RaAs$_2$O$_6$ [C2/c, #15], H in an interstitial position (H$_\text{i}$), optimal growth conditions for forming the defect / ML-r2SCAN with HSE06 band edges (remark: further charges may be stable) / formation energy with Fermi level in mid gap: 0.4 eV
CsK$_2$AgTe$_2$Se$_4$ [Cmce, #64] / ML-r²SCAN / hole mass: 1.0 m_e
NiS (10-11) deposited on La$_2$SiO$_5$ (10-1) / ML-r2SCAN+rVV10 with HSE06 band edges (remark: this method failed a lab check) / electron barrier: 3.6 eV
Al$_{0.625}$In$_{0.375}$P/Ga$_{0.375}$Al$_{0.625}$As heterojunction on a (001) Ge$_{0.875}$Sn$_{0.125}$ substrate / ML-HSE06 + spin-orbit coupling (remark: this method failed a lab check) / electron barrier from the first layer into the second: 0.2 eV